## MoSi2 (110)–1L-Bi2Te3 interface
ML-r²SCAN+rVV10 results
Wad (unrelaxed): 1.14 J m-2

## film of CaWO4 (001) (I4_1/a) on K2PdCl4 (001) (P4/mmm)
ML-r²SCAN+rVV10 results
remark: this method failed a lab check
interfacial work of separation: 0.22 J m-2

## Hf4 Sc2 Sn3 Y3 in P2/c, neutral missing yttrium atom, yttrium-rich environment
ML-DFT (r2SCAN) results
E_form: 1.94 eV

## Cd2 Se1 Te2 Zn1 in Cmc2_1
ML-DFT (r2SCAN) results
G-modulus: 17.6 GPa